According to ML-HSE06, the (-112) facet of CaCr2(P2O7)2 (No. 2) (from the bulk band edges) has an ionization energy of 8.4 eV.

According to ML-r2SCAN+rVV10, the (010) surface of Ba2BiAlS5 (Cmc21) (from the bulk band edges) has an ionization energy of 6.1 eV.